# Learned estimates of DFT results for real and hypothetical materials (not calculations)

compound, method, hole barrier from the film into the substrate [eV]
"cubic SrHfO₃(110) with a KNiF₃(110) overlayer, lattice match 2", ML-r2SCAN+rVV10 with HSE06 band edges, -1.39
Sr₂TiO₄(001) with a ZnIn₂Te₄(100) overlayer, ML-r2SCAN+rVV10 with HSE06 band edges, -0.37